Rough figures, taken from calculations and perturbed at random

3C-SiC (space group F-43m), nearest-neighbour configuration of the H_i defect and one P atom in place of a host Si atom by approximate HSE06 -> binding energy (positive if they attract) (P_Si(+1) + H_i(+1) → P_Si–H_i(+2)) -0.68 eV
polar orthorhombic HfO2, N substituting for O by approximate HSE06 (remark: the host may rearrange around N_O(+7); N_O(+7) may not be converged; the host may rearrange around N_O(+5); N_O(+5) may not be converged) -> E(+7/+5) − E_VBM 0.42 eV
zinc-blende SiGe (space group F-43m), H_i interstitial beside a vacant Si site, an ordered alloy by approximate HSE06 -> binding energy (positive if they attract) (v_Si(-1) + H_i(+1) → v_Si–H_i(0)) 1.98 eV
α-Al2O3, Ge replacing an Al atom next to Hf at an Al site by approximate HSE06 (remark: some electrons of Ge_Al–Hf_Al(-4) may be the host's own; Ge_Al–Hf_Al(-4) may not be converged; the host may rearrange around Ge_Al–Hf_Al(-4); some electrons of Ge_Al(-3) may be the host's own; some electrons of Hf_Al(-2) may be the host's own) -> binding energy (positive if they attract) (Fermi level at the conduction band's bottom) 1.52 eV
wurtzite GaN, Sc on Ga's site next to a vacancy of Ga by approximate HSE06 (remark: Sc_Ga–v_Ga can rearrange into a lower defect) -> binding energy (Fermi level at the valence band's top) -0.05 eV
BeO (space group P63mc), Fe migration by the interstitial mechanism, wurtzite, charge 0, unpaired electrons: 2 by approximate r2SCAN -> rate-limiting migration barrier (within the (0 0 1) plane) 0.13 eV
zinc-blende GaAs, As replacing a Ga atom next to C in place of one As atom by approximate HSE06 -> transition level above valence band (+1/0) 1.31 eV
α-quartz SiO2, Al on Si's site next to Al on Si's site by approximate HSE06 -> transition level below conduction band (-1/-2) 4.71 eV
ZnSe (space group F-43m), -2 state of substitutional Be on the Zn sublattice diffusing with a Zn vacancy, zinc-blende by approximate r2SCAN -> activation energy for migration (in all three dimensions) 2.01 eV
β-Ga2O3 (space group C2/m), C-on-O substitution in the first coordination shell of the Si_Ga substitutional defect by approximate HSE06 -> transition level above valence band (0/-1) 3.46 eV
sinoite (Si2N2O), F in place of one O atom paired with substitutional N on the O sublattice by approximate HSE06 -> complex binding energy for total charge 0 1.07 eV
2H-MoS2 (space group P63/mmc), O substituting for S paired with a H_i interstitial by approximate HSE06 -> ε(+1/0) above the valence band maximum 1.05 eV
hafnon, HfSiO4, fluorine substituting for oxygen next to silicon replacing a hafnium atom by approximate HSE06 -> transition level above valence band (0/-1) 4.88 eV
monoclinic ZrO2, F at an interstitial site next to H at an interstitial site by approximate HSE06 (remark: F_i–H_i can rearrange into a lower defect) -> transition level above valence band (+1/0) 1.16 eV
cubic Y2O3, Hf at a site normally held by Y adjacent to a vacancy left by a missing O atom by approximate HSE06 (remark: at or just beyond a band edge in HSE06) -> thermodynamic charge transition level (-2/-3) from the valence band 6.13 eV
rock-salt MgO, Ga_Mg-V_O pair by approximate HSE06 -> binding energy (positive if they attract) (Fermi level at mid-gap) 0.23 eV
bulk hexagonal BN, empty N lattice site adjacent to Al on the B sublattice by approximate HSE06 (remark: Al_B–v_N(-1) has rearranged away from the named sites) -> reaction energy gain for Al_B(0) + v_N(-1) → Al_B–v_N(-1) 3.66 eV
HfZrO4 (space group Pc), complex of a single O vacancy and Al occupying one Zr site at nearest-neighbour separation, an ordered alloy by approximate HSE06 -> binding energy in the neutral charge state 3.95 eV
silicon, Sb in place of one Si atom paired with a H interstitial by approximate HSE06 -> (+2/0) level measured from the valence band maximum 0.08 eV
zinc-blende GaP, Mg-on-Ga substitution directly beside one Mg atom in place of a host Ga atom by approximate HSE06 -> position of the -1/-2 level above the VBM 0.99 eV
cubic BAs, nearest-neighbor pair of a missing boron atom and arsenic in place of one boron atom by approximate HSE06 -> 0/-1 level relative to the VBM 0.56 eV
wurtzite AlN, Li substituting for Al as a nearest neighbour of a single O atom replacing N by approximate HSE06 -> +1/0 ionization level above the VBM 0.72 eV
wurtzite ZnO, Si on the Zn sublattice adjacent to F at a site normally held by O by approximate HSE06 -> binding energy (positive if they attract) (between neutral defects) -1.39 eV
Cu2O, B interstitial in the +1 charge state, cuprite by approximate r2SCAN (remark: The r2SCAN search in the smaller supercell gave a path whose top lies 0.4 eV above this path's highest saddle in that same cell; At the lowest form or the saddle a carrier is only weakly bound, and spreads over much of the supercell; The lowest form's or the saddle's largest moves, in the smaller cell and then in HSE06, add up to over 0.8 Å, so HSE06's value is less sure) -> migration enthalpy (in all three dimensions) 1.62 eV